These notes report only estimates from a machine-learned model of what the named methods would give, not calculations or measurements. Some random noise has been added.

For one Mg atom in place of a host Ge atom and vanadium occupying one Ge site on neighbouring sites in germanium, ML-HSE06 gives the binding energy (neutral pair relative to its separate neutral parts, positive if bound) as about 1.48 eV.
For one vanadium atom in an interstitial position directly beside one Be atom in place of a host B atom in bulk hexagonal BN, ML-HSE06 gives the pairing energy (isolated neutral defects minus neutral pair, positive if bound) as 4.5 eV.
For a system consisting of Ta-ended Ta2N(0001) (ε-Fe2N structure) covered first with 9.0 N atoms per square nanometre and then with Sb(0001) (remark: this method has passed no lab check, and failed one on pairs that react), the ML-r2SCAN+rVV10 relaxed work of separation is about 0.5 J/m².
Result for the ZrMo2 (relaxed from COD 1522745)/SiGe(001) heterointerface hosting substitutional Sb (remark: an idealized interface), ML-r2SCAN level, energy of segregation (dopant at the optimal interface site minus dopant in the semiconductor): -0.84 eV.
System: the MgSn2V complex in Si (Fd-3m); functional: ML-HSE06; total binding energy (neutral cluster relative to all its separate neutral parts, positive if bound): about 4.1 eV.
Based on ML-r2SCAN+rVV10, the relaxed separation work (lower of the values for leaving the impurity on the film or on the substrate) for a layer of Zn(0001) on a substrate of MoSi2(110) (molybdenum disilicide structure) with C at 1/3 monolayer coverage sandwiched between them (remark: this method has passed no lab check, and failed one on pairs that react) is estimated at 1.6 J/m².
Result for W at an interstitial site at the Si(110) face beneath a layer of Hf (remark: an idealized interface), ML-r2SCAN level, interfacial dopant segregation energy: -3.5 eV.
With the ML-HSE06 functional, the trapping energy (energy released when the neutral cluster binds one more neutral interstitial) for Co at an interstitial site added to a monovacancy with four Ge substituted in its first shell in Si works out to about 3.6 eV.
We report the ML-r2SCAN segregation energy (final minus initial energy as the dopant leaves the semiconductor interior for the best interface site) for one In atom in place of a host Si atom where WSi2 (MoSi2 type) meets Si(001) (remark: an idealized interface) as -0.98 eV.
ML-HSE06 neutral binding energy (referenced to the two isolated neutral defects, positive if pairing is favoured) for the first-neighbour pair formed by Ru occupying one Ge site and Mn at an interstitial site in Ge (Fd-3m): about 1.6 eV.
In the ML-r2SCAN+rVV10 description of a film of Au(111) on V-ended SrVO3(001) (cubic perovskite structure) with Mn at 0.58 monolayer coverage at the interface (remark: this method has passed no lab check, and failed one on pairs that react), the relaxed work of separation (impurity left on the energetically preferred surface) is about 2.5 J/m².
What does ML-r2SCAN+rVV10 give for the relaxed work of separation (cost per unit area of detaching the film, with the impurity on the more favourable face) of RuAl(110) in contact with rock salt-type TiC(001) across an interface containing 6.7 atoms of H per square nanometre (remark: this method has passed no lab check, and failed one on pairs that react)? 2.0 J/m2.
